# Neural-network predictions for known or invented materials (not simulated directly)

1. triclinic BaAg4Pd2PbF12 in P1, No. 1: ML-r²SCAN maximum effective transverse piezoelectric stress constant of a clamped thin film 0.77 C/m2
2. rhombohedral Mg2FeReO6 in R3, No. 146: ML-r²SCAN+U and HSE06 maximum effective transverse piezoelectric stress constant of a clamped thin film 1.07 C/m2
3. La3GaO6 in Cmc21: ML-r²SCAN maximum effective transverse piezoelectric stress constant of a clamped thin film 0.316 C/m2
4. rhombohedral NiTi(PSe4)2 in R3, No. 146: ML-r²SCAN+U and HSE06 maximum effective transverse piezoelectric stress constant of a clamped thin film 0.146 C/m2
5. Cu2VO3(TaO4) in Cm: ML-r²SCAN and HSE06 maximum effective transverse piezoelectric stress constant of a clamped thin film 0.66 C/m2
6. MgBeSe2 in Pmc21: ML-r²SCAN+rVV10 and r²SCAN maximum effective transverse piezoelectric stress constant of a clamped thin film 0.209 C/m2
7. triclinic RbHSO4 in P1, No. 1: ML-r²SCAN maximum effective transverse piezoelectric stress constant of a clamped thin film 0.136 C/m2
8. rhombohedral Ba2BiAsO6 in R3, No. 146: ML-r²SCAN maximum effective transverse piezoelectric stress constant of a clamped thin film 1.78 C/m2